Machine-learning estimates, not calculations

estimated HSE06 run on monoclinic HfO2, Mo_Hf substitution beside Be substituting for Hf (remark: shallow levels aren't counted) finished: ε(-2/-3) above the valence band maximum = 4.99 eV